Estimates from a network trained on simulations for possibly hypothetical materials (not simulated directly):

[ML-DFT (r2SCAN)] CuGeF6 [#163]: mean phonon frequency = 318 cm-1
[ML-DFT (r2SCAN)] YPdSi [#62]: mean phonon frequency = 173 cm-1
[ML-r2SCAN+rVV10] CdC4S2H4Br2 [#12]: mean phonon frequency = 821 cm-1
[ML-DFT (r2SCAN)] Li2Al2SiTe6 [Cc]: mean phonon frequency = 172 cm-1
[ML-r2SCAN+rVV10] MgCuCd2Se4 [#121]: mean phonon frequency = 143 cm-1
[ML-DFT (r2SCAN)] Gd4TiGeO10 [#71]: mean phonon frequency = 335 cm-1
[ML-DFT (r2SCAN)] Sc9Nb5Mo10 [#140]: mean phonon frequency = 173 cm-1
[ML-r2SCAN+rVV10] KRb7Ti4Br21F3 [#8]: mean phonon frequency = 124 cm-1
[ML-DFT (r2SCAN)] Ra3La3In2MoO12 [P1]: mean phonon frequency = 252 cm-1
[ML-r2SCAN+rVV10] KInGa2Cl8 [#7]: mean phonon frequency = 153 cm-1
[ML-r2SCAN+U] K2GaF5 [#62]: mean phonon frequency = 237 cm-1
[ML-r2SCAN+rVV10] TlTmPo2 [R-3m]: mean phonon frequency = 71.2 cm-1
[ML-r2SCAN+rVV10] CdWTeO6 [P-421m]: mean phonon frequency = 346 cm-1
[ML-DFT (r2SCAN)] Fe2IrS4 [P4122]: mean phonon frequency = 239 cm-1
[ML-DFT (r2SCAN)] LaNa2S4 [#11]: mean phonon frequency = 176 cm-1
[ML-DFT (r2SCAN)] Gd3SbO7 [#63]: mean phonon frequency = 323 cm-1